Surrogate-model predictions for materials that may not exist (not simulated directly).

Li4Ca(GaO3)2 (Pnnm), evaluated at temperature T = 300 K by ML-r2SCAN meta-GGA → κL (isotopically pure) 4.8 W/(m·K)
a-ZrO2 with a largely disordered IrSr metal gate by ML-r2SCAN meta-GGA (remark: a learned potential made the glass) → unrelaxed work of separation 3.65 J m⁻²
CdGeSiO5 (C2/c), (100) facet by ML-r2SCAN meta-GGA → ionization energy 7.23 eV
F-43m InSb(110) on I-42d ZnCN2(110) by ML-r2SCAN+rVV10 with HSE06 band edges → hole barrier from InSb into ZnCN2 2.12 eV
amorphous In0.4Ga0.28Hf0.17Zn0.15O1.51 by ML-r2SCAN+rVV10 (remark: a learned potential made the glass) → formation energy relative to the pure elements -2.19 eV atom⁻¹
barium gallium nitride Ba3Ga3N5 (C2/c), (100) facet by ML-r2SCAN meta-GGA → ionization energy 1.94 eV
Dy2Lu3U2VO15 (P-1) by ML-r2SCAN+U → electron effective mass m* 9.8 mₑ
SnIn2Sb2O7 (R32), (10-11) facet by ML-r2SCAN meta-GGA → ionization energy 5.58 eV
LaMgInAg5Au5 (P-4) by ML-DFT (PBEsol) → resistivity ρ at 300 K 19.4 μΩ cm
La12InB2Rh9Se2 (Cm) by ML-r2SCAN meta-GGA → E_form -0.93 eV atom⁻¹
zinc ruthenium silicide Zn2Ru3Si (R-3m), (20-25) facet by ML-r2SCAN meta-GGA → electron work function 4.59 eV
amorphous In36Ta35Zn29 oxide by ML-r2SCAN+rVV10 (remark: a learned potential made the glass) → formation energy relative to the pure elements -2.32 eV atom⁻¹
Ta2B/H-terminated diamond (111) interface by ML-r2SCAN meta-GGA → interface energy E_int 2.21 J m⁻²
orthorhombic PtO2 (100)/tetragonal CuAlTe2 (110) heterostructure by ML-r2SCAN+rVV10 with HSE06 band edges → hole barrier from PtO2 into CuAlTe2 -0.66 eV
Os2As (P-3m1), (0001) surface by ML-r2SCAN+rVV10 → electron work function 5.09 eV
barium calcium gallium oxide Ba2CaGa2O6 (I4/mmm) by ML-r2SCAN meta-GGA → effective hole mass 1.28 mₑ